Surrogate-model predictions for known or invented materials (not calculations)

La3ZnC3 (Pmma, #51), (102) surface by ML-r2SCAN+D4 → work function φ 2.53 eV
Mg6MnO8 (Fm-3m, #225) by ML-r2SCAN → formation energy per atom -2.81 eV atom⁻¹
a-LaBaS (atomic ratio La:Ba:S = 58:29:13) by ML-r2SCAN+rVV10 (remark: a learned potential made the glass) → formation energy per atom -0.48 eV atom⁻¹
a-Zn–Si–W–O (31 at.% Zn, 5.4 at.% Si, 5.4 at.% W and 58.2 at.% O) by ML-r2SCAN+rVV10 (remark: a learned potential made the glass) → formation energy per atom -1.95 eV atom⁻¹
AcTh2GeN5 (I4/mcm, #140), Ac self-interstitial by ML-r2SCAN with HSE06 band edges (remark: further charges may be stable) → donor level (0/1+) above Ev 2.38 eV
SrPdGaGe2 (I-4m2, #119), (001) surface by ML-r2SCAN → surface formation energy 0.93 J m⁻²
Cu2Cr3TiSe8 (R-3m, #166) by ML-HSE06 → predicted band-gap energy 0.00 eV
CaZnO2 (Pna2_1, #33) by ML-HSE06 → predicted band-gap energy 3.85 eV